Machine-learning estimates for real and hypothetical materials (not calculations)

BaTeF [C2/m, monoclinic], 300 K by ML-r2SCAN+rVV10 => heat capacity weighted anharmonic linewidth percent of frequency 2.81
MgCaSrF<sub>6</sub> [P-31c, trigonal], 300 K by ML-DFT-r2SCAN => heat capacity weighted anharmonic linewidth percent of frequency 3.39
MgBa<sub>3</sub>Sb<sub>2</sub>O<sub>9</sub> [P-3m1, trigonal], 300 K by ML-r2SCAN+U => heat capacity weighted anharmonic linewidth percent of frequency 1.95
AlAgSe<sub>2</sub>S<sub>6</sub> [C2, monoclinic], 300 K by ML-r2SCAN+rVV10 => heat capacity weighted anharmonic linewidth percent of frequency 5.77